Values estimated by a neural network for possibly hypothetical materials:

LiCo6Ge6 (P6/mmm) was studied in ML-DFT (r2SCAN), where its electronic DOS at the Fermi energy equals 0.353 per eV per atom.

Within ML-DFT (r2SCAN), Zr4RhN2 (Cmcm) is found to have an absorptive part of the interband relative permittivity at 3 eV of 11.0.